Task: estimate the ML-DFT-r2SCAN result for the ZrH/InGaP₂(001) interface.
Answer: interface energy -0.96 J/m²

Task: estimate the ML-DFT-r2SCAN result for a-Al₀.₃₆Ti₀.₂₄Y₀.₂₂Hf₀.₁₈O₁.₇₁ (remark: a learned potential made the glass).
Answer: static dielectric constant 17.0

Task: estimate the ML-DFT-r2SCAN result for the (121) surface plane of LaScC₂ in I4̄.
Answer: work function 2.66 eV

Task: estimate the ML-DFT-r2SCAN result for LaRuCuGa2 in C2/m.
Answer: estimated band gap 0.00 eV

Q: What does ML-DFT-r2SCAN give for the amorphous SiO₂/HfO₂ interface with 3.6×10¹⁴ cations per cm² (50% Pa, 50% Y) added as an oxide layer (remark: a learned potential made the glass; this method failed a lab check; the HfO2 is largely crystalline)?
A: The threshold shift is -0.200 V.

Q: What does ML-r2SCAN with HSE06's shift give for a-Si₀.₇₂Hf₀.₂₈O₂ (remark: a learned potential made the glass; this method failed a lab check)?
A: The estimated Tauc gap is 6.30 eV.

Task: estimate the ML model of the study of a defect (r2SCAN+rVV10, against HSE06's band edges) result for the H interstitial in Hg₃SeS₂ in Cc (remark: further charges may be stable).
Answer: defect's formation energy in mid-gap, under the growth that favours it 0.44 eV

Q: What does ML-DFT-r2SCAN give for TiNb12Ni3As3P4 in P-43m?
A: The resistivity at 300 K is 113 μΩ cm.

Task: estimate the ML-DFT-r2SCAN result for amorphous Zn64Si24Sn12 oxide (remark: a learned potential made the glass).
Answer: static dielectric constant 10.6

Q: What does ML-DFT-r2SCAN give for an amorphous SiO₂/HfO₂ gate stack with 75% Mo–25% Ba oxide dipole layer (remark: a learned potential made the glass; this method failed a lab check; the HfO2 is largely crystalline)?
A: The threshold shift is -0.675 V.

Task: estimate the ML-r2SCAN+rVV10 with HSE06 band edges result for the Ti₃C₂Cl₂–h-BN monolayer interface (remark: this method failed a lab check).
Answer: electron barrier 3.57 eV

Q: What does ML-DFT-r2SCAN give for the (103̄) surface plane of CaHfSi₃O₉ in P1̄?
A: The surface energy is 1.20 J/m2.

Q: What does ML-DFT-r2SCAN give for Pt₅MoNi₄ in P4/mmm?
A: The plasma frequency is 5.31 eV.

Task: estimate the ML-DFT-r2SCAN result for a neutral vacant Se site in Pt₂InGeSe₈ in P2/m (Se-rich).
Answer: formation energy 0.49 eV

Task: estimate the ML-DFT-HSE06 result for Rb₂AlH₅ in P4/mmm.
Answer: estimated band gap 3.25 eV

Q: What does ML-r2SCAN+rVV10 give for a-Nb₀.₇₄Hf₀.₁₈La₀.₀₈O₂.₃₃ (remark: a learned potential made the glass)?
A: The Young's modulus is 78 GPa.